a film of fcc copper (111) on trigonal BaMg<sub>2</sub>As<sub>2</sub> (10-11) was studied in ML-r2SCAN+rVV10 with HSE06 band edges (remark: this method failed a lab check), where its barrier height Φ<sub>Bn</sub> equals 0.40 eV.
Within ML-r2SCAN+rVV10, AuIn<sub>5</sub>Se<sub>4</sub>S<sub>4</sub> in #111 is found to have a hole mass of 1.37 m_e.